Rough figures, taken from calculations and perturbed at random

Q: What does approximate HSE06 give for Si on the Al site next to a vacant Al site in rhombohedral LaAlO3?
A: The complex binding energy with E_F at mid-gap is 0.55 eV.

Task: estimate the approximate HSE06 result for a V_O vacancy next to a H_i interstitial in theta-Al2O3 (remark: the atom fills the vacancy).
Answer: binding energy with the Fermi level at mid-gap 2.06 eV